Estimated by a model fitted to DFT

| compound | functional | remark | work of separation [J/m²] |
|---|---|---|---|
| Sb(0001) on Ru-ended RuSi(111) (caesium chloride structure) | estimated r²SCAN+rVV10 | this method has passed no lab check, and failed one on pairs that react | 1.92 |
| Pnma FeB(110) on P63cm GdInO3(10-10) | estimated r²SCAN+rVV10 | this method failed a lab check: work of separation | 1.73 |
| Pm-3m Pd3Sn(111) on R-3 MgTiO3(01-12) | estimated r²SCAN+rVV10 | this method failed a lab check: work of separation | 1.03 |
| P-3m1 La2O2Se(0001) on Fmmm Cs2P3(111) | estimated r²SCAN+rVV10 | - | 0.29 |
| hexagonal TiSe(10-10)/hexagonal SrPd5(10-10) interface | estimated r²SCAN+rVV10 | - | 2.39 |
| P63/mmc Mo2GaC(0001) on I4/mcm V5Si3(101) | estimated r²SCAN+rVV10 | - | 5.07 |
| cubic LiZn(100)/tetragonal InGaP2(100) [zincblende (110)] interface | estimated r²SCAN+rVV10 | this method failed a lab check: work of separation | 1.39 |
| perovskite Ti3AlC(110)/fcc Pd(111) interface | estimated r²SCAN+rVV10 | - | 5.38 |
| hexagonal Nb3Te4(10-10)/tetragonal TiGa3(112) interface | estimated r²SCAN+rVV10 | - | 1.46 |
| CoAl(110) on Li2CO3(001) (zabuyelite structure) | estimated r²SCAN+rVV10 | this method failed a lab check: a work of adhesion's change between two substrates | 0.37 |
| P6/mmm MgB2(10-11) on I-42d CuInTe2(001) | estimated r²SCAN+rVV10 | this method failed a lab check: work of separation | 1.27 |
| α-B6O(01-12)/tetragonal SnO(001) interface | estimated r²SCAN+rVV10 | - | 2.08 |
| hexagonal Nb3Se4(10-10)/hexagonal Cr2AlC(0001) interface | estimated r²SCAN+rVV10 | - | 2.12 |
| tetragonal Ba2ZnN2(101)/cubic InSb(100) interface | estimated r²SCAN+rVV10 | - | 1.07 |
| cubic DyH2(110)/δ-Ni2Si(001) interface | estimated r²SCAN+rVV10 | - | 3.02 |
| rutile RuO2(110)/tetragonal Ca4As2O(001) interface | estimated r²SCAN+rVV10 | this method failed a lab check: work of separation | 1.55 |
| orthorhombic V2B3(010)/hexagonal SrPd5(10-10) interface | estimated r²SCAN+rVV10 | - | 4.38 |
| orthorhombic Si2CN4(100)/rhombohedral LiCoO2(0001) interface | estimated r²SCAN+rVV10 | - | 0.5 |
| tetragonal Ti4O5(100)/β′-NbRu(110) interface | estimated r²SCAN+rVV10 | - | 3.85 |
| cubic Laves phase PrPt2(100)/trigonal Co2AlSi2(01-11) interface | estimated r²SCAN+rVV10 | - | 3.15 |
| R-3m MoB2(10-14) on Fddd RuAl2(001) | estimated r²SCAN+rVV10 | this method failed a lab check: work of separation | 3.12 |
| rutile IrO2(100)/orthorhombic BaAg2(112) interface | estimated r²SCAN+rVV10 | - | 2.72 |
| α-Pt2Si(112)/tetragonal FePt(101) interface | estimated r²SCAN+rVV10 | - | 3.1 |
| rhombohedral RbErS2(10-14)/cubic InP(110) interface | estimated r²SCAN+rVV10 | - | 0.63 |